Estimates, from a fitted model

# ML-estimated volume per atom [Å^3]
MoSnBa2Se6 = 27.7
Cd4H10C11I4N8 = 15.63
ErBaP2S6 = 23.4
Ca2Cd2P3Cu = 20.9
CoTb2BaS5 = 22.3
Cu3V2AsPd11 = 14.11
HfSe5 = 25.6
Rb2CaPO4F = 16.25
InP2Cl = 23.3
CaCs6S4 = 38.8
H8CuI2C10Cl2O2 = 14.51
Tl1.95Rb0.05PtCl6 = 26.1
GaSr2GeN = 23.4
Fe5Be2GaS11 = 17.38
CuHF = 9.81
CuCsF3 = 16.98
KCo2Ru2C4Cl2O24 = 16.13
Al2AgRbS9P2 = 24.3
Bi4Cd4Tm2S13 = 23.7
TeCs8C4O2F4 (C2/c) = 28.1
SrLi2Se2S6 (R-3m, No. 166) = 22.2
Gd4O7Se3Si2 = 15.51
Al2Ca3H6As6O18 = 12.28
CdH2C2IN3 = 16.12